Estimates from a network trained on simulations for possibly hypothetical materials.

| Compound | Symmetry | Method | Hole effective mass [m_0] |
|---|---|---|---|
| C5H5N6NaO | P2_1/c, #14 | ML-r2SCAN+rVV10 | 10 |
| Na4Ag3SbO9 | Pmmm | ML-r2SCAN | 3.0 |
| CsCaH2F | P4/mmm, #123 | ML-r2SCAN | 0.9 |
| PbAs2Te4 | Cc, #9 | ML-r2SCAN+rVV10 | 0.5 |